Task: estimate the ML-G0W0 with spin-orbit coupling result for HfInS5Sc [P-1, triclinic].
Answer: predicted electronic band gap 2.47 eV

Q: What does ML-r²SCAN give for magnesium dissolved at low concentration in Ag?
A: The solution energy relative to the elemental solute is -0.55 eV.

Q: What does ML-r2SCAN+rVV10 with HSE06 band edges give for an As dopant on a Ge site in GeSe2 [I-42d, tetragonal] (remark: further charges may be stable)?
A: The transition level ε(+1/0) measured from the VBM is 1.08 eV.

Q: What does ML-r²SCAN give for Au5CuIr3Pd6Tl9 [P4/nmm, tetragonal]?
A: The intraband plasma frequency is 3.70 eV.

Task: estimate the ML-r2SCAN+rVV10 result for Al5Ga6Co6NiW2 [P-4].
Answer: bulk elastic modulus 171 GPa

Q: What does ML-r²SCAN give for selenium dissolved at low concentration in Mo?
A: The solution energy relative to the elemental solute is 1.50 eV.

Task: estimate the ML-r2SCAN+U result for Ag2MnO4Zn [P2/c, monoclinic].
Answer: bulk elastic modulus 145 GPa

Task: estimate the ML-r2SCAN+rVV10 result for C(110) (Fd-3m) with an AlO2H(100) (Pnma) overlayer (remark: this method failed a lab check).
Answer: work of separation W_sep 0.65 J m-2

Q: What does ML-r2SCAN with hybrid band edges give for a-Al2O3 on top of 1L-WS2 (remark: a learned potential made the glass; this method failed a lab check)?
A: The conduction band lineup (Al2O3 measured from WS2) is 1.79 eV.

Task: estimate the ML-r²SCAN result for Ag5In2Mg (103) [Immm, orthorhombic].
Answer: surface energy per unit area 0.70 J m-2

Task: estimate the ML-r2SCAN+rVV10 result for bilayer ScBr2 (remark: this method failed a lab check).
Answer: ideal work of separation 0.199 J m-2

Task: estimate the ML model of the study of adsorption in HSE06+D4 (starting from r2SCAN's structures) result for FeNiSc4Si12 (010) [Cmmm, orthorhombic].
Answer: ΔE_ads(CO) at the HSE06-D4 level -1.40 eV

Task: estimate the ML model of a dielectric-dependent hybrid + spin-orbit coupling result for the CaSnO3–Pb0.5Sr0.5TiO3 heterointerface, coherently strained to (001)-oriented PrScO3 (remark: this method failed a lab check).
Answer: conduction band lineup (Sr0.5Pb0.5TiO3 measured from CaSnO3) -0.33 eV

Q: What does ML-r²SCAN give for AgCrRh8Sr3Ti [P4/mmm, tetragonal]?
A: The formation enthalpy is -0.23 eV/atom.

Task: estimate the ML model of the study of adsorption in HSE06+D4 (starting from r2SCAN's structures) result for the (0001) surface of CsTa9Bi6Se6 [P-31m].
Answer: HSE06+D4 adsorption energy of oxygen 1.33 eV

Task: estimate the ML-r²SCAN result for the (001) surface of LaF3 [Pnma].
Answer: surface energy per unit area 0.68 J m-2

Task: estimate the ML-r2SCAN+rVV10 result for BN18Sc15Se2Sn2 [P-1, triclinic].
Answer: predicted electronic band gap 0.57 eV

Task: estimate the ML-r²SCAN result for BaGa4Ge2Ru [P4/mmm, tetragonal].
Answer: intraband plasma frequency 3.92 eV

Task: estimate the ML-r²SCAN result for Ni2Y2Zr [Immm, orthorhombic].
Answer: predicted electronic band gap 0.00 eV

Q: What does ML-r²SCAN give for AsAuSi [C2, monoclinic]?
A: The hole effective mass is 0.250 m_0.

Task: estimate the ML-r²SCAN result for Ca3O15Sb4Se3 [P2_1/c, monoclinic] (300 K).
Answer: kL (no isotope scattering) 1.05 W/(m·K)

Q: What does ML-HSE give for HNa3O4Te [P2_1/m, monoclinic]?
A: The ion-clamped dielectric constant is 2.72.

Q: What does ML-r2SCAN+D4 give for NiIr2Te4 [Fd-3m]?
A: The predicted electronic band gap is 0.00 eV.

Task: estimate the ML-r2SCAN+rVV10 result for the As(01-12)/1L-h-BN junction.
Answer: work per unit area to rigidly separate the interface 0.29 J m-2